Machine-learning estimates, not calculations

## orthorhombic Si2N2O, F substituting for N immediately neighbouring substitutional Cl on the O site
ML-predicted HSE06 results
binding energy (positive if they attract) (between neutral defects): 1.16 eV

## diamond-cubic Ge, complex of an extra Li atom between lattice sites and substitutional Te on the Ge site at nearest-neighbour separation
surrogate HSE06 results
complex binding energy, Te_Ge(+2) + Li_i(+1) + 2 e⁻ → Te_Ge–Li_i(+1): 0.06 eV

## fluorite CaF2, O_F-N_i pair
surrogate HSE06 results
binding energy (attraction positive) for O_F(0) + N_i(+2) → O_F–N_i(+2): 1.49 eV

## Si, Cl_i in charge state -1, diamond-cubic
ML-estimated r2SCAN results
migration enthalpy: 1.14 eV

## alpha-Al2O3 (space group R-3c), oxygen at an aluminum site beside fluorine replacing an oxygen atom
surrogate HSE06 results
remark: shallow levels aren't counted
energy of the +1/0 transition above the valence band top: 3.26 eV

## SiGe (space group F-43m), interstitial sulfur diffusion, ordered zinc-blende, charge -2
estimated r2SCAN results
activation energy for migration: 1.19 eV

## cubic ZnTe, In substituting for Zn paired with a Fe atom at an interstitial site
ML-predicted HSE06 results
remark: shallow levels aren't counted
(+2/+1) level measured from the valence band maximum: 0.53 eV

## MgO (space group Fm-3m), Cl on O's site next to Nb on Mg's site
ML-predicted HSE06 results
remark: shallow levels aren't counted
transition level above valence band (0/-1): 6.44 eV

## SiC (space group P63mc), Y_C–V_C complex, q = -2, 4H
ML-estimated r2SCAN results
energy barrier for diffusion (excluding formation): 4.28 eV

## α-SnO (space group P4/nmm), Ga_Sn-Te_O complex
ML-HSE06 results
remark: shallow levels aren't counted
+1/0 thermodynamic level (from VBM): 0.22 eV

## monoclinic HfO2 (space group P21/c), vanadium at an interstitial site adjacent to Sr at the Hf position
surrogate HSE06 hybrid DFT results
remark: shallow levels aren't counted
transition level above valence band (-2/-3): 5.36 eV

## zinc-blende CdTe, antimony substituting for cadmium next to a V_Te vacancy
ML-predicted HSE06 results
remark: shallow levels aren't counted
E(+3/+1) − E_VBM: 0.56 eV